Estimated by a model fitted to DFT

formula & symmetry & case & method & remark & result \\
\hline
InGaZnO4 (indium gallium zinc oxide) & No. 10 & Na–Si complex (Na_{i}–Si_{Ga}), alloy in an ordered configuration & ML-estimated HSE06 hybrid DFT & - & pair binding energy for Si_{Ga}• + Na_{i}• ⇌ (Si_{Ga}–Na_{i})•• (positive means attraction) -0.26 eV \\
monoclinic zirconium(IV) oxide & - & Cl–Al complex (Cl_{i}–Al_{Zr}) & ML-estimated HSE06 hybrid DFT & - & pair binding energy for Al_{Zr}• + Cl_{i}• ⇌ (Al_{Zr}–Cl_{i})•• (positive means attraction) 1.62 eV \\
4H-carborundum & No. 186 & O–Sc complex (O_{i}–Sc_{Si}) & ML-estimated HSE06 hybrid DFT & - & pair binding energy for Sc_{Si}′ + O_{i}′′ ⇌ (Sc_{Si}–O_{i})′′′ (positive means attraction) -0.15 eV \\
ferroelectric orthorhombic hafnium(IV) oxide & - & Sr–Lu complex (SrHf–LuHf) & estimated HSE06 hybrid DFT & - & pair binding energy for Lu_{Hf}× + Sr_{Hf}• ⇌ (Lu_{Hf}–Sr_{Hf})• (positive means attraction) 0.41 eV \\
wurtzite aluminium nitride & - & O–Li complex (O_{i}–Li_{Al}) & estimated HSE06 hybrid DFT & shallow levels aren't counted & (−1/−2) defect level above the top of the valence band 2.23 eV \\
wurtzite GaN & P63mc & C on Ga's site next to interstitial Li & ML-HSE06 hybrid DFT & shallow levels aren't counted & (+2/+1) defect level above the top of the valence band 2.86 eV \\
low quartz (silicon(IV) oxide) & - & Fe–Ba complex (Fe_{i}–Ba_{Si}) & surrogate HSE06 hybrid DFT & shallow levels aren't counted & (+2/+1) defect level above the top of the valence band 0.73 eV \\
zinc-blende SiGe & F-43m & Ag on Ge's site next to P on Si's site, an ordered alloy & ML-HSE06 hybrid DFT & shallow levels aren't counted & (0/−1) defect level below the bottom of the conduction band 0.48 eV \\
ordered zinc-blende In0.5Ga0.5As & - & Fe diffusing interstitially, triply positive & ML-estimated r2SCAN meta-GGA & - & migration barrier 0.79 eV \\
zinc-blende ZnTe & - & Be diffusing interstitially, doubly positive & estimated r2SCAN meta-GGA & - & migration barrier 0.55 eV \\
beta-trisilicon tetranitride & No. 176 & P–Ga complex (PSi–GaN) & ML-HSE06 hybrid DFT & shallow levels aren't counted & (+3/+2) defect level above the top of the valence band 0.26 eV \\
zinc-blende gallium monoarsenide & No. 216 & Li–C complex (Li_{i}–C_{i}) & surrogate HSE06 hybrid DFT & - & pair binding energy for C_{i}′ + Li_{i}• + e⁻ ⇌ (C_{i}–Li_{i})′ (positive means attraction) 0.85 eV \\